Machine-learning estimates, not calculations

When nickel(001)/V-terminated trivanadium silicide (111) is calculated with ML-r²SCAN+rVV10 (remark: this method has passed no lab check, and failed one on pairs that react), the work of separation (WoS) is 4.77 J/m^2. When a TiW(100) [bcc (100)]/lead selenide (111) junction is calculated with ML-r²SCAN+rVV10 (remark: this method failed a lab check: work of separation), the work of interfacial separation is 2.54 J/m^2.